{"formula": "Bi2NiS4", "sg": "R-3m", "xc": "ML-hybrid DFT (HSE06)", "estimated VBM–CBM gap [eV]": 1.58}
{"formula": "orthorhombic Cu3Ge(001)/GaSe(0001) (P63/mmc) Schottky contact", "xc": "ML-r2SCAN+rVV10 with HSE06 band edges", "remark": "this method failed a lab check", "φBn [eV]": 0.58}
{"formula": "KHf2GeTe2", "sg": "P-3m1", "xc": "ML-r2SCAN+rVV10", "formation energy [eV atom⁻¹]": -0.93}
{"formula": "Ge/Ge interface, coherently strained to (001)-oriented Si0.25Ge0.75", "xc": "ML-HSE06 + SOC", "remark": "this method failed a lab check", "conduction band offset of the second layer with respect to the first layer [eV]": 0.00}